Surrogate-model predictions

Formula & Space group & Case & Method & Remark & Result \\
\hline
wurtzite ZnO & - & B on Zn's site next to interstitial H & ML-HSE06 & - & pairing energy (Fermi energy at the conduction band edge, isolated defects minus complex) 0.08 eV \\
anatase TiO₂ & #141 & nearest-neighbor Kᵢ–C_O pair & estimated HSE06 & shallow levels aren't counted & transition level ε(+2/−1) measured from the VBM 3.14 eV \\
3C-SiC & #216 & nearest-neighbor S_C–S_C pair & surrogate HSE06 & - & pairing energy (Fermi energy at the valence band edge, isolated defects minus complex) -1.85 eV \\
ceria (CeO₂) & - & nearest-neighbor Niᵢ–C_O pair & surrogate HSE06 & shallow levels aren't counted & transition level ε(+6/+4) measured from the VBM 1.77 eV \\
rhombohedral LaAlO₃ & #167 & nearest-neighbor P_Al–Li_Al pair & ML-HSE06 & shallow levels aren't counted & transition level ε(+2/+1) measured from the VBM 0.64 eV \\
cubic BAs & #216 & nearest-neighbor Beᵢ–Cd_B pair & estimated HSE06 & shallow levels aren't counted & transition level ε(+1/0) measured from the VBM 0.12 eV \\
diamond-cubic C & #227 & vacancy-assisted diffusion of substitutional Cd on C sites, q=-2 & ML-r2SCAN & - & migration barrier 9.45 eV \\
tetragonal rutile SnO₂ & - & nearest-neighbor Feᵢ–Clᵢ pair & ML-estimated HSE06 & shallow levels aren't counted & transition level ε(+4/+3) measured from the VBM 0.28 eV \\
monoclinic HfO2 & P21/c & Sc on Hf's site next to interstitial Be & ML-predicted HSE06 & - & pairing energy (neutral defects, isolated defects minus complex) 3.86 eV \\
zinc-blende GaAs & - & nearest-neighbor Naᵢ–Feᵢ pair & surrogate HSE06 & - & pairing energy ((Feᵢ–Naᵢ)⁺² from Feᵢ⁺¹ + Naᵢ⁺¹, isolated defects minus complex) -0.2 eV \\
CaF2 & Fm-3m & Ag on Ca's site next to O on F's site & ML-estimated HSE06 & shallow levels aren't counted & transition level ε(0/−1) measured from the VBM 2.9 eV \\
sinoite (Si₂N₂O) & - & nearest-neighbor Fᵢ–As_O pair & ML-estimated HSE06 & - & pairing energy ((As_O–Fᵢ)⁰ from As_O⁰ + Fᵢ⁰, isolated defects minus complex) 2.44 eV \\